These calculated values have been blurred a little, so none is exact

## Hf0.5Zr0.5O2 in hafnia's polar orthorhombic form, with Hf and Zr in alternate (001) planes, nearest-neighbor pair of the O vacancy and a Si_Hf substitution
approximate HSE06 results
energy gain upon Si_Hf(-1) + v_O(0) → Si_Hf–v_O(-1): 0.83 eV

## α-quartz GeO2 [P3121], N on the O sublattice next to the V_O defect
approximate HSE06 results
remark: N_O–v_O(-1) has rearranged away from the named sites
binding energy when E_F lies at the conduction band's bottom: 0.68 eV